Machine-learning estimates.

an ML model of a learned potential predicts that melt-quenched amorphous (TiO₂)₀.₅₁₄(SiO₂)₀.₃₉₃(Y₂O₃)₀.₀₉₃ has a mass density of 3.66 g/cm^3.
ML-r²SCAN+rVV10 gives CsScO(CN₂) (P4/nmm, #129) a bulk modulus K of 63 GPa.
an ML model of a learned potential predicts that melt-quenched amorphous As₁₉Te₁₆Se₆₅ has a mass density of 4.51 g/cm^3.
ML-r²SCAN+rVV10 with HSE06 band edges predicts that hexagonal AuSn(101̄0) deposited on antifluorite K₂Te(110) (remark: this method failed a lab check) has a Schottky barrier Φn of 1.09 eV.
ML-r2SCAN meta-GGA predicts that the (331) surface of ScRh2Tl (Fm-3m) has a workfunction of 3.95 eV.
ML-HSE06 + spin-orbit coupling gives the Ge/Si₀.₅Ge₀.₅ heterojunction on Ge₀.₉₃₇₅Sn₀.₀₆₂₅(001) (remark: this method failed a lab check) a conduction band discontinuity ΔEc (positive if higher in the second layer) of -0.33 eV.
ML-HSE06 hybrid DFT gives Cl on O's site in Rb2WO4 (C2/m) (remark: further charges may be stable) a (0/-) defect level above the top of the valence band of 5.21 eV.
ML-r²SCAN with HSE06 band edges gives N substituting for S (NS) in CuNbS₃ (Pnma, #62) (remark: further charges may be stable) a (0/-) defect level above the top of the valence band of 0.08 eV.
ML-r2SCAN meta-GGA gives Li₂MnSi₄O₁₀ (P1̄, #2) an orientation-averaged linear expansion coefficient α(300 K) of 10.2 ppm/°C.
ML-PBEsol+U predicts that LiMnCuF₆ (P1, #1) has a clamped-ion dielectric permittivity ε(∞) of 2.98.
ML-r²SCAN+rVV10 predicts that C₁₀H₁₂Cl₄O (P2₁, #4) has a mh* of 10.6 m₀.
ML-r2SCAN meta-GGA predicts that SmAgSeS (P1, #1) has a mh* of 0.60 m₀.
ML-r2SCAN meta-GGA predicts that the Er₅Ga₃/O-terminated diamond(110) interface has an interface energy per unit area of -4.44 J/m^2.
ML-r²SCAN with HSE06's shift gives amorphous Bi74Al26 oxynitride with 70% N (remark: a learned potential made the glass; this method failed a lab check) a predicted Tauc gap of 2.00 eV.
ML-r²SCAN+rVV10 predicts that melt-quenched amorphous (Al₂O₃)₀.₅₅(TeO₂)₀.₄₅ (remark: a learned potential made the glass) has a ΔE_form of -2.52 eV atom⁻¹.
ML-r²SCAN and HSE06 gives Sr₂LaCoO₅ (P1̄, #2) a static dielectric constant ε0 of 21.2.
ML-r²SCAN with HSE06 band edges gives Li substituting for Sr (LiSr) in Sr₂O(CN₂) (R3̄m, #166) (remark: further charges may be stable) a (0/-) defect level above the top of the valence band of 1.06 eV.
ML-r²SCAN+U predicts that Ba₂AgO₄ (P1̄, #2) (calculated at 300 K) has a lattice thermal conductivity κl in the absence of isotopic disorder of 2.05 W/m-K.
ML-r2SCAN meta-GGA predicts that V solute in hcp Co at 600 K has a free energy of grain boundary segregation of -0.16 eV.
ML-r²SCAN+rVV10 gives the MgIn₃SnP₅ (110) surface (C222₁, #20) a VBM depth below vacuum of 5.54 eV.
an ML model of a dielectric-dependent hybrid + spin-orbit coupling predicts that the SrZr₀.₇₅Sn₀.₂₅O₃/Sr₀.₅Pb₀.₅Hf₀.₅Ti₀.₅O₃ heterojunction on PbSnO₃(001) (remark: this method failed a lab check) has a valence band discontinuity ΔEv (positive if higher in the first layer) of -1.40 eV.
ML-r2SCAN meta-GGA gives AuTaO₄ (Pbcm, #57) a static dielectric constant ε0 of 27.3.
an ML model of a learned potential predicts that amorphous Ga25Si14S61 has a mass density of 2.66 g/cm^3.
ML-r²SCAN with HSE06's shift predicts that melt-quenched amorphous (Y₂O₃)₀.₅₃(Al₂O₃)₀.₃(Nb₂O₅)₀.₁₇ (remark: a learned potential made the glass; this method failed a lab check) has a predicted Tauc gap of 4.64 eV.
ML-r²SCAN+rVV10 predicts that cubic RbF(100) on orthorhombic K₂PtS₂(011) (remark: this method failed a lab check) has an ideal work of separation (W_sep) of 0.37 J/m^2.
ML-r2SCAN meta-GGA gives the RbCu₃Te₂ (0001) surface (P3̄m1, #164) a surface energy of 0.20 J/m^2.
ML-r2SCAN meta-GGA gives InIr on an a-Al₂O₃ substrate (remark: a learned potential made the glass) an ideal work of separation with unrelaxed surfaces of 0.72 J/m^2.
an ML model of the study of a defect (r²SCAN+rVV10, against HSE06's band edges) gives H at an interstitial site (Hᵢ) in Sn₄Ge₄SeS₇ (Pm, #6) (remark: further charges may be stable) a formation energy of the defect with the Fermi level at mid-gap, under growth conditions that favour it of 1.43 eV.
ML-r²SCAN+rVV10 with HSE06 band edges gives the cubic SrTiO₃(100)/cubic ZrO₂(111) interface, lattice match 2 a valence band discontinuity ΔEv (positive if higher in the film) of 0.46 eV.
ML-r²SCAN and r²SCAN+rVV10 predicts that Sb₄(P₂Se₆)₃ (P2₁/c, #14) has a clamped-ion dielectric permittivity ε(∞) of 8.9.
ML-r2SCAN meta-GGA gives the In₃YO₆ (120) surface (Pna2₁, #33) a surface energy of 1.28 J/m^2.
ML-r²SCAN with HSE06's shift predicts that melt-quenched amorphous Sn₄₄Sb₃₉Se₁₇ (remark: a learned potential made the glass; this method failed a lab check) has a predicted Tauc gap of 0.27 eV.